{"formula": "Ga2CoNiRh2In2", "sg": "No. 115", "xc": "ML-DFT (r2SCAN)", "plasma frequency [eV]": 4.69}
{"formula": "Pu2U2Ta3NbN8", "sg": "No. 12", "xc": "ML-DFT (r2SCAN)", "plasma frequency [eV]": 1.72}
{"formula": "LaMg2Pt4Al", "sg": "No. 166", "xc": "ML-DFT (r2SCAN)", "plasma frequency [eV]": 4.47}
{"formula": "Co2NiAl3", "sg": "No. 123", "xc": "ML-DFT (r2SCAN)", "plasma frequency [eV]": 4.63}
{"formula": "MnRuOsSn", "sg": "No. 191", "xc": "ML-DFT (r2SCAN)", "plasma frequency [eV]": 3.64}
{"formula": "CrFe2", "sg": "No. 164", "xc": "ML-DFT (r2SCAN)", "plasma frequency [eV]": 4.48}
{"formula": "Nb4GaSnC2", "sg": "P-6m2", "xc": "ML-DFT (r2SCAN)", "plasma frequency [eV]": 4.44}
{"formula": "La3Mg", "sg": "No. 123", "xc": "ML-r2SCAN, from the Fermi surface", "mean plasma frequency [eV]": 3.34}
{"formula": "Lu2Ir3Si", "sg": "No. 166", "xc": "ML-DFT (r2SCAN)", "plasma frequency [eV]": 4.45}
{"formula": "Y2Mg2Ag", "sg": "No. 139", "xc": "ML-DFT (r2SCAN)", "plasma frequency [eV]": 3.81}
{"formula": "LaSc2Te4", "sg": "No. 63", "xc": "ML-r2SCAN+rVV10", "plasma frequency [eV]": 1.92}
{"formula": "Ni3Pt2Ga2", "sg": "No. 72", "xc": "ML-DFT (r2SCAN)", "plasma frequency [eV]": 3.82}
{"formula": "MgFe4Ga8", "sg": "I4/mmm", "xc": "ML-DFT (r2SCAN)", "plasma frequency [eV]": 3.89}
{"formula": "Pt2AuZn", "sg": "No. 123", "xc": "ML-DFT (r2SCAN)", "plasma frequency [eV]": 6.93}
{"formula": "Sr2Al9Pd19Pt3", "sg": "Cmce", "xc": "ML-DFT (r2SCAN)", "plasma frequency [eV]": 2.95}
{"formula": "Hf2AlC", "sg": "No. 160", "xc": "ML-DFT (r2SCAN)", "plasma frequency [eV]": 4.20}